Surrogate-model predictions

When Bi occupying one C site and Si on the C sublattice side by side in 4H-SiC is calculated with estimated HSE06, the fixed-charge binding energy for Bi_C(+1) + Si_C(+1) → Bi_C–Si_C(+2) is 0.16 eV.

We ran ML-HSE06 on substitutional F on the O site as a nearest neighbour of one Be atom in place of a host Hf atom in monoclinic HfO2 and found that its equilibrium binding energy at the conduction band's bottom is 0.97 eV.

We ran estimated HSE06 on a Li interstitial next to a Li atom at an interstitial site in wurtzite GaN (P63mc) and found that its binding energy (positive if they attract) (Fermi level at mid-gap) is -0.29 eV.

We ran surrogate HSE06 on the nearest-neighbour pair of a single P atom replacing Si and an interstitial Mn atom in silicon and found that its complex binding energy with E_F at mid-gap is -0.28 eV.